Estimates, from a fitted model

# ML-estimated thermal conductivity κ [W/(cm K)]; ML-estimated formation enthalpy [eV per atom]; ML-estimated bulk modulus B [GPa]; ML-estimated highest optical phonon frequency [cm⁻¹]
Bi2Se0.08S2.92: 0.0076 -0.31 37 300
Mn(AgO)2: 0.063 -0.98 100 490
SnGeAs2: 0.103 -0.07 51 240
Na2La5Sb3Se10S3: 0.0071 -1.51 45 280
KTa0.96Nb0.04O3: 0.101 -2.93 180 590
KCaH3: 0.055 -0.49 26 1100
SbTe: 0.0105 -0.12 38 160
Ca10Mn2Al3As11: 0.0205 -1.13 53 360
anti-bixbyite Cd3N2: 0.068 0.26 110 490
Zn0.8064Cd0.0336Be0.04Mg0.12Se: 0.0324 -0.92 64 400
Sc0.5Al0.5N: 0.145 -1.83 180 740
Pb0.8Ge0.2S: 0.0062 -0.47 34 300
HgCuOCl: 0.0111 -0.64 44 620
Sr5Ga2Sb6: 0.0109 -0.90 40 200
BiBr2.55O0.45: 0.00419 -0.85 21 470
Zr1.12Ir0.784Ru0.196Sb0.9: 0.053 -0.93 150 240
Cs6MgS4O16: 0.0093 -2.14 28 1200
CoS1.94Se0.06: 0.075 -0.53 90 420
Hf2TiS6: 0.0409 -1.65 39 360
Cu0.88Na0.04Ag0.06InTe2: 0.0217 -0.33 40 200
GaN0.9997C0.0003: 1.76 -0.75 210 690
RbNa0.98K0.02SnF6: 0.0182 -2.94 25 610
Zn0.71Be0.29Se: 0.052 -0.90 72 490
Y2Se3 [P2_1/m]: 0.0229 -2.14 54 220